Neural-network predictions (not calculations)

## Hf (space group P6₃/mmc), dilute-limit Ru incorporation
ML-r2SCAN results
heat of solution from its element: 0.50 eV

## Sb (space group R3̄m), dilute-limit Al incorporation
ML-r²SCAN+rVV10 results
heat of solution from its element: 0.34 eV

## Pt, dilute-limit Si incorporation
ML-r2SCAN results
heat of solution from its element: -1.40 eV

## Re (space group P6₃/mmc), dilute-limit Te incorporation
ML-r2SCAN results
heat of solution from its element: 2.73 eV

## Cr (space group Im3̄m), dilute-limit Rh incorporation
ML-r2SCAN results
heat of solution from its element: 0.19 eV

## Ni, dilute-limit Fe incorporation
ML-r2SCAN results
heat of solution from its element: -0.20 eV

## Rh, dilute-limit Bi incorporation
ML-r2SCAN results
heat of solution from its element: 0.99 eV

## Ag, dilute-limit Ga incorporation
ML-r2SCAN results
heat of solution from its element: -0.03 eV